Surrogate-model predictions

ML-estimated r2SCAN gives Ni_int in charge state +2 in SiC [P63mc] (4H) a long-range migration barrier of 2.38 eV. estimated r2SCAN predicts that Ga_int^+1 in WSe2 (bulk 2H) has a migration barrier of 1.32 eV. ML-predicted r2SCAN gives S in interstitial configuration in the +2 charge state in tetragonal ZrO2 a migration barrier of 1.51 eV. ML-predicted r2SCAN predicts that interstitial Lu diffusion in HfO2 [Pca21] (polar orthorhombic, charge +3) has a migration barrier of 2.4 eV. ML-r2SCAN gives mobile interstitial Bi in charge state +2 in germanium a migration barrier of 1.39 eV. ML-estimated r2SCAN gives Co_i with charge +2 in TiO2 (rutile) a long-range migration barrier of 0.91 eV. estimated r2SCAN gives the Co interstitial in the 0 charge state in GeO2 [P3121] (α-quartz) a migration enthalpy of 0.39 eV. ML-estimated r2SCAN gives Au_C–V_C pair in rock-salt TaC an energy barrier for diffusion (excluding formation) of 4.03 eV.